Estimates from a network trained on simulations (not simulated directly)

We ran ML-r²SCAN on La3Bi5O8I4Cl4 in Cmm2 and found that its electron effective mass is 0.47 m0.